Task: estimate the ML model of the study of adsorption in HSE06+D4 (starting from r2SCAN+U's structures) result for orthorhombic GaP₃O₆(010) (space group No. 36).
Answer: E_ads of CO (HSE06+D4) -0.27 eV